Surrogate-model predictions

ML-estimated r²SCAN predicts that Bi hopping between interstitial positions in zincblende BN [F-43m] (singly negative) has a migration barrier of 1.96 eV.
estimated HSE06 predicts that an Ag–Cu defect pair (Ag_Cd–Cu_i) in CdTe has a pairing energy (neutral pair from neutral constituents, energy released on pairing) of 1.82 eV.
ML-estimated HSE06 predicts that Y on Hf's site next to interstitial K in HfSiO4 [I41/amd] has a pairing energy ((Y_Hf-K_i)⁻² from Y_Hf⁻¹ + K_i⁻¹, energy released on pairing) of -0.12 eV.
estimated HSE06 predicts that an I–S defect pair (I_Si–S_C) in 4H-SiC [P6_3mc] (remark: shallow levels aren't counted) has an ε(+5/+3) − Ev of 0.06 eV.
surrogate HSE06 predicts that a Ge–O defect pair (Ge_i–O_i) in zincblende SiGe [F-43m] (ordered alloy) has a pairing energy (EF at the CBM, energy released on pairing) of 0.67 eV.
surrogate HSE06 predicts that Al on B's site next to Al on B's site in cubic BAs [F-43m] has a pairing energy ((Al_B-Al_B)⁰ from Al_B⁰ + Al_B⁰, energy released on pairing) of -0.14 eV.
ML-estimated HSE06 predicts that Be on Ga's site next to Y on Ga's site in β-Ga2O3 [C2/m] has a pairing energy (neutral pair from neutral constituents, energy released on pairing) of 0.31 eV.
surrogate r²SCAN gives Va_Zn-mediated Ge_Zn diffusion in ZnTe (net charge 0) a migration barrier of 1.7 eV.
surrogate HSE06 predicts that an Al–Ta defect pair (Al_Hf–Ta_Zr) in monoclinic HfZrO4 [Pc] (ordered alloy) (remark: shallow levels aren't counted) has an ε(−4/−5) − Ev of 5.57 eV.
ML-HSE06 gives a B–C defect pair (B_Mg–C_i) in MgO (remark: shallow levels aren't counted) an ε(+3/+2) − Ev of 2.42 eV.
ML-HSE06 predicts that Ba on Ti's site next to a vacancy of Ti in anatase TiO2 [I41/amd] has a pairing energy (neutral pair from neutral constituents, energy released on pairing) of 1.86 eV.
ML-predicted r²SCAN gives W hopping between interstitial positions in tetragonal SnO [P4/nmm] (triply positive) a migration barrier of 1.26 eV.